Machine-learning estimates, not calculations

Calculations on a Ta_Hf substitution paired with an extra, interstitial lithium atom in monoclinic HfO2 with ML-HSE06 (remark: shallow levels aren't counted) yield a transition level below conduction band (+2/+1) of 1.45 eV.